Please note that all values here are machine-learned estimates of the indicated method's results, not actual calculations or measurements. Some random noise has been added.

For reference, the ML-estimated r2SCAN interface segregation energy (lowest-energy interface site minus semiconductor bulk site) for the Ag_i defect at the Si(001) face beneath a layer of YH2 (relaxed from COD 9009050) (remark: an idealized interface) is about -1.3 eV.
We report the ML-estimated r2SCAN interfacial segregation energy (energy at the preferred interface site, taking the semiconductor interior as zero) for the N_Si substitutional defect at the buried interface of NiSi2-covered Si(110) (remark: an idealized interface) as about -1.70 eV.
For one Sc atom in an interstitial position sitting between the CoSi2 (fluorite type) film and the Si(110) surface (remark: an idealized interface), we find the ML-estimated r2SCAN interface segregation energy (referenced to the dopant inside the semiconductor, negative if the best interface site attracts it) to be -2.0 eV.
The table lists the ML-estimated r2SCAN segregation energy (negative when the best interface site is more stable than a site inside the semiconductor) for Be at a site normally held by Si located at the Si(111)/NbPt2 boundary (remark: an idealized interface) as -2.6 eV.
